Surrogate-model predictions

Calculations on a vacancy of Hf next to interstitial Be in monoclinic HfO2 (P21/c) with ML-predicted HSE06 (remark: shallow levels aren't counted) yield a (+2/+1) defect level above the top of the valence band of 0.92 eV.

Calculations on a hafnium divacancy (v_Hf–v_Hf) in hafnium zirconate (#7) (an ordered alloy) with surrogate HSE06 (remark: shallow levels aren't counted) yield a (−3/−4) defect level above the top of the valence band of 2.1 eV.

With surrogate HSE06, we obtain for a germanium–beryllium defect pair (Ge_Al–Be_i) in corundum (aluminum(III) oxide) (remark: shallow levels aren't counted) a (+3/+1) defect level above the top of the valence band of 4.03 eV.

Calculations on an aluminum–silicon defect pair (Al_Mo–Si_S) in 2H-moly disulfide (#194) with ML-estimated HSE06 (remark: shallow levels aren't counted) yield a (−2/−3) defect level above the top of the valence band of 1.27 eV.

With ML-predicted HSE06, we obtain for a beryllium–chromium defect pair (Be_i–Cr_i) in 4H-carborundum (remark: shallow levels aren't counted) a (+4/+3) defect level above the top of the valence band of 0.1 eV.

Calculations on a carbon–calcium defect pair (C_N–Ca_Ga) in α-gallium mononitride with ML-estimated HSE06 (remark: shallow levels aren't counted) yield a (0/−1) defect level above the top of the valence band of 0.84 eV.

With ML-predicted HSE06, we obtain for Be on In's site next to Zr on In's site in bixbyite In2O3 (Ia-3) (remark: shallow levels aren't counted) a (+1/0) defect level above the top of the valence band of 0.82 eV.

With estimated HSE06, we obtain for C on Zr's site next to Ge on Zr's site in monoclinic ZrO2 (P21/c) (remark: shallow levels aren't counted) a (+2/+1) defect level above the top of the valence band of 0.54 eV.

With estimated HSE06, we obtain for an antimony–lithium defect pair (Sb_Si–Li_i) in c-elemental silicon (remark: shallow levels aren't counted) a (+2/0) defect level above the top of the valence band of 0.99 eV.

With surrogate HSE06, we obtain for C on N's site next to Cd on Al's site in wurtzite AlN (P63mc) (remark: shallow levels aren't counted) a (+2/0) defect level above the top of the valence band of 1.18 eV.

With surrogate HSE06, we obtain for a hydrogen–lithium defect pair (H_i–Li_i) in beta-trisilicon tetranitride (#176) (remark: shallow levels aren't counted) a (0/−2) defect level above the top of the valence band of 5.43 eV.